Properties predicted by machine learning for real and hypothetical materials (not first-principles results)

Calculations on amorphous In₁₅Si₄Te₇₀S₁₁ (at.%) with ML-r²SCAN with HSE06's shift (remark: a learned potential made the glass; this method failed a lab check) yield an estimated optical band gap (Tauc) of 0.71 eV.

With ML-r²SCAN with HSE06's shift, we obtain for amorphous Ge₁₇Te₃₉Se₄₄ (at.%) (remark: a learned potential made the glass; this method failed a lab check) an estimated optical band gap (Tauc) of 0.99 eV.